Learned estimates of DFT results for real and hypothetical materials

Q: What does ML-r²SCAN give for a-Zr64Co13B13C10 (at.%) (remark: a learned potential made the glass)?
A: The ΔEf is -0.22 eV atom⁻¹.

Q: What does ML-r2SCAN+rVV10 give for melt-quenched amorphous Ti92O8 (at.%, mass density 2.358 g cm⁻³) (remark: a learned potential made the glass)?
A: The ΔEf is -0.26 eV atom⁻¹.

Task: estimate the ML-r²SCAN result for a-Co70Ti6B14P10 (at.%) (remark: a learned potential made the glass).
Answer: ΔEf -0.12 eV atom⁻¹

Task: estimate the ML-r2SCAN+rVV10 result for amorphous Si72Mg17B11 oxide (remark: a learned potential made the glass).
Answer: ΔEf -2.91 eV atom⁻¹

Q: What does ML-r2SCAN+rVV10 give for amorphous Nb39Zr32B29 oxynitride with 20% N (remark: a learned potential made the glass)?
A: The ΔEf is -2.65 eV atom⁻¹.

Task: estimate the ML-r2SCAN+rVV10 result for amorphous B0.68Hf0.22Y0.1O1.211N0.266 (remark: a learned potential made the glass).
Answer: ΔEf -2.61 eV atom⁻¹

Q: What does ML-r2SCAN+rVV10 give for amorphous Si55H45 at 1.718 g/cm³ (remark: a learned potential made the glass)?
A: The ΔEf is 0.17 eV atom⁻¹.

Q: What does ML-r2SCAN+rVV10 give for amorphous La63Al20Hf9Ti8 oxynitride with 46% N (remark: a learned potential made the glass)?
A: The ΔEf is -2.61 eV atom⁻¹.

Q: What does ML-r2SCAN+rVV10 give for melt-quenched amorphous (GeO2)0.59(WO3)0.186(Al2O3)0.093(SnO2)0.131 (remark: a learned potential made the glass)?
A: The ΔEf is -2.00 eV atom⁻¹.

Q: What does ML-r2SCAN+rVV10 give for melt-quenched amorphous (Al2O3)0.48(La2O3)0.29(Nb2O5)0.23 (remark: a learned potential made the glass)?
A: The ΔEf is -3.33 eV atom⁻¹.

Q: What does ML-r2SCAN+rVV10 give for melt-quenched amorphous (ZnO)0.769(Ta2O5)0.183(PbO)0.047 (remark: a learned potential made the glass)?
A: The ΔEf is -2.23 eV atom⁻¹.

Task: estimate the ML-r2SCAN+rVV10 result for melt-quenched amorphous In10Si51S39 (at.%) (remark: a learned potential made the glass).
Answer: ΔEf -0.26 eV atom⁻¹

Task: estimate the ML-r2SCAN+rVV10 result for amorphous Si82Al18 oxynitride with 48% N (remark: a learned potential made the glass).
Answer: ΔEf -1.99 eV atom⁻¹

Q: What does ML-r²SCAN give for a-Co60Zn31P9 (at.%) (remark: a learned potential made the glass)?
A: The ΔEf is 0.01 eV atom⁻¹.

Task: estimate the ML-r2SCAN+rVV10 result for amorphous Cu54Hf19Al17Bi10 oxide (remark: a learned potential made the glass).
Answer: ΔEf -2.23 eV atom⁻¹

Task: estimate the ML-r2SCAN+rVV10 result for melt-quenched amorphous P57N43 (at.%, mass density 2.440 g cm⁻³) (remark: a learned potential made the glass).
Answer: ΔEf -0.42 eV atom⁻¹

Q: What does ML-r2SCAN+rVV10 give for melt-quenched amorphous (In2O3)0.818(TeO2)0.182 (remark: a learned potential made the glass)?
A: The ΔEf is -1.76 eV atom⁻¹.

Task: estimate the ML-r2SCAN+rVV10 result for melt-quenched amorphous Ga36Si15Se29S20 (at.%) (remark: a learned potential made the glass).
Answer: ΔEf -0.46 eV atom⁻¹

Q: What does ML-r²SCAN give for a-Co71W5B24 (at.%) (remark: a learned potential made the glass)?
A: The ΔEf is 0.04 eV atom⁻¹.

Task: estimate the ML-r²SCAN result for a-Ni48Fe23B29 (at.%) (remark: a learned potential made the glass).
Answer: ΔEf -0.08 eV atom⁻¹

Task: estimate the ML-r2SCAN+rVV10 result for melt-quenched amorphous (B2O3)0.477(SiO2)0.485(P2O5)0.038 (remark: a learned potential made the glass).
Answer: ΔEf -2.66 eV atom⁻¹

Q: What does ML-r2SCAN+rVV10 give for melt-quenched amorphous Ge25Te65S10 (at.%) (remark: a learned potential made the glass)?
A: The ΔEf is 0.02 eV atom⁻¹.

Task: estimate the ML-r2SCAN+rVV10 result for amorphous Fe77Hf23 oxide (remark: a learned potential made the glass).
Answer: ΔEf -2.53 eV atom⁻¹

Task: estimate the ML-r2SCAN+rVV10 result for melt-quenched amorphous (La2O3)0.577(Al2O3)0.198(HfO2)0.198(Sc2O3)0.027 (remark: a learned potential made the glass).
Answer: ΔEf -3.64 eV atom⁻¹